Estimates, from a fitted model

For each compound: ML-estimated Debye temperature [K]; ML-estimated enthalpy of formation ΔH_f [eV/atom]
LaIr2P2 = 300 -1.08
YHgGe = 250 -0.64
Cu2Se4Ge = 210 -0.27
Y3Fe5S12 = 320 -1.23
Ca0.9Hf0.1Co1.86As2 = 280 -0.63
ZnGe3 = 300 0.03
Al3CoP2 = 510 -0.57
CaGaO [P6/mmm] = 380 -1.99
TiGeIr2 [Fm-3m, no. 225] = 260 -0.68
NdCuSb = 280 -0.83
ScOs0.8Si3.2 [Pbcm, no. 57] = 500 -0.60
PrSbPt = 230 -1.24
Pb1.86Bi0.14Pd = 160 -0.26
YbAl8Cr4 = 470 -0.24
Mn2.66Rh5P1.7Al0.3 [P4/mbm, no. 127] = 350 -0.63
PrZr12Ru4 = 250 -0.34
MnSb3Rh = 230 -0.31
NbTePd2 = 180 -0.47
AlZnPt2 = 300 -0.83
LuCdPt4 = 230 -0.74
Ga2N3Ni2Sc3 = 470 -1.23
ZrLaF7 = 320 -4.18
SrH5C4O6 = 340 -1.12
Nd4S2SeO4 = 320 -3.16